A fitted model's guesses for materials that may not exist (not first-principles results).

According to ML-r2SCAN with HSE06 band edges, a C49-TiSi2 contact to AlN (000-1) (remark: this method failed a lab check) has an electron injection barrier of 2.27 eV.
According to ML-HSE06+SOC, the MgS0.375Se0.625/In0.25Al0.6875Ga0.0625As heterojunction, strained to InP (001) (remark: this method failed a lab check) has a valence-band offset (MgS0.375Se0.625 minus In0.25Al0.6875Ga0.0625As) of -1.76 eV.
At the ML-r2SCAN+rVV10 level, CdZn2F6 (Pbcn) shows a shear modulus of 30.6 GPa.
At the ML-r2SCAN meta-GGA level, crystalline Mo3Zn in contact with a-SiO2 (remark: a learned potential made the glass; this method failed a lab check) shows an effective work function of 4.21 eV.
At the ML-r2SCAN+rVV10 level, Pt (100)/RuSi (100) (remark: this method failed a lab check) shows a work of separation of 4.57 J/m2.
According to ML-r2SCAN with HSE06 band edges, Sb on Sn's site in CdSnF6 (R-3) (remark: further charges may be stable) has a (1+/0) donor level above the valence band of 5.28 eV.
At the ML-r2SCAN meta-GGA level, amorphous As63Y37 oxynitride with 35% N (remark: a learned potential made the glass) shows an energy of formation of -1.99 eV/atom.
According to ML-r2SCAN meta-GGA, Ti3Hf4PuCa8Se18S6 (R-3) has a shear modulus of 23.7 GPa.